Machine-learning estimates for possibly hypothetical materials

Calculations on RbAg2AuS2 (space group C2/m) with ML-r2SCAN+rVV10 yield an effective mass of a hole (m*h) of 0.59 m_0. With ML-r2SCAN+rVV10, we obtain for Bi2SnS4 (space group Pnma) an effective mass of a hole (m*h) of 0.85 m_0. Calculations on PtHfTiO6 (space group P312) with ML-r2SCAN+U yield an effective mass of a hole (m*h) of 2.65 m_0. Calculations on SbAgSnSe3 (space group Cmcm) with ML-DFT (r2SCAN) yield an effective mass of a hole (m*h) of 0.40 m_0.